Output of a DFT surrogate for possibly hypothetical materials

Compound	Symmetry	Method	Vibrational free energy (1000 K) [meV/atom]
Ag2CdGeTe3S	P1	ML-r2SCAN+rVV10	-512
Mn3HfO8	P63mc	ML-r2SCAN+U	-157
iron diselenide (FeSe2)	I4/mcm	ML-DFT (r2SCAN)	-391
CuSc5Se8	F-43m	ML-DFT (r2SCAN)	-409